Estimated by a model fitted to DFT

{"formula": "Fd-3m YRh2(100) on I-43d Sc4C3(110)", "xc": "surrogate r²SCAN+rVV10", "remark": "this method failed a lab check: work of separation", "interface separation energy [J/m²]": 2.92}
{"formula": "P42/mnm SnO2(100) covered by P63/mmc Re(0001)", "xc": "surrogate r²SCAN+rVV10", "remark": "this method failed a lab check: work of separation", "interface separation energy [J/m²]": 2.88}